At the ML model of the study of adsorption in HSE06 (starting from r2SCAN+rVV10's structures) level, the (110) surface of Sr3Mn2Sn3Sb2As6 [I-42d] shows a ΔE_O* (HSE06) of 0.04 eV.